{"formula": "Ca3In2Si3O12", "sg": "Ia-3d", "case": "Mg on In's site, in the growth that favours it most", "xc": "ML-r²SCAN with HSE06 band edges", "remark": "further charges may be stable", "defect formation energy E^f for a mid-gap Fermi level [eV]": -0.08}
{"formula": "Al17S21N3", "sg": "P1", "case": "S on N's site, in the growth that favours it most", "xc": "ML-r²SCAN with HSE06 band edges", "remark": "further charges may be stable", "defect formation energy E^f for a mid-gap Fermi level [eV]": 0.35}
{"formula": "tetragonal NaBeAs", "sg": "P4/nmm", "case": "P atom occupying an As lattice site (PAs), Δμ at the growth limit of lowest defect ΔHf", "xc": "ML-r²SCAN+rVV10 with HSE06 band edges", "remark": "further charges may be stable", "defect formation energy E^f for a mid-gap Fermi level [eV]": 0.06}
{"formula": "monoclinic Ge3F8", "sg": "P21/c", "case": "S atom occupying a F lattice site (SF), Δμ at the growth limit of lowest defect ΔHf", "xc": "ML-r²SCAN+rVV10 with HSE06 band edges", "remark": "further charges may be stable", "defect formation energy E^f for a mid-gap Fermi level [eV]": 1.61}
{"formula": "Cu2ZnSnSeS3", "sg": "P1", "case": "interstitial H, in the growth that favours it most", "xc": "ML-r²SCAN with HSE06 band edges", "remark": "further charges may be stable", "defect formation energy E^f for a mid-gap Fermi level [eV]": 1.50}
{"formula": "CaGa2O4", "sg": "P21/c", "case": "Zn on Ga's site", "xc": "an ML model of the study of a defect (r²SCAN, against HSE06's band edges)", "remark": "further charges may be stable", "E_f(defect) at EF = (EV + EC)/2 for the most favorable chemical potentials [eV]": 1.31}
{"formula": "orthorhombic TiGeO4", "sg": "Cmmm", "case": "Cr atom occupying a Ti lattice site (CrTi)", "xc": "an ML model of the study of a defect (r²SCAN, against HSE06's band edges, with one trapped carrier's self-interaction removed)", "remark": "further charges may be stable", "E_f(defect) at EF = (EV + EC)/2 for the most favorable chemical potentials [eV]": 0.23}
{"formula": "tetragonal KN3", "sg": "I4/mcm", "case": "H interstitial (H_i), Δμ at the growth limit of lowest defect ΔHf", "xc": "ML-r²SCAN with HSE06 band edges", "remark": "further charges may be stable", "defect formation energy E^f for a mid-gap Fermi level [eV]": 2.10}
{"formula": "MgZnCd2Se4", "sg": "I-42m", "case": "Cd on Zn's site, in the growth that favours it most", "xc": "ML-r²SCAN+rVV10 with HSE06 band edges", "remark": "further charges may be stable", "defect formation energy E^f for a mid-gap Fermi level [eV]": -0.02}
{"formula": "Ag5Al25Se2S38", "sg": "C2", "case": "interstitial H", "xc": "an ML model of the study of a defect (r²SCAN, against HSE06's band edges)", "remark": "further charges may be stable", "E_f(defect) at EF = (EV + EC)/2 for the most favorable chemical potentials [eV]": 1.43}
{"formula": "cubic ScN", "sg": "Fm-3m", "case": "Fe atom occupying a Sc lattice site (FeSc), Δμ at the growth limit of lowest defect ΔHf", "xc": "ML-r²SCAN with HSE06 band edges", "remark": "further charges may be stable", "defect formation energy E^f for a mid-gap Fermi level [eV]": 1.72}
{"formula": "orthorhombic SrCuScSe2S", "sg": "Cmcm", "case": "Cd atom occupying a Sc lattice site (CdSc), Δμ at the growth limit of lowest defect ΔHf", "xc": "ML-r²SCAN with HSE06 band edges", "remark": "further charges may be stable", "defect formation energy E^f for a mid-gap Fermi level [eV]": 0.38}